Task: estimate the ML-r2SCAN meta-GGA result for the (10-10) surface of AlZnIn9C6F9 in P-6m2.
Answer: E$_{vac}$ − E$_F$ 4.4 eV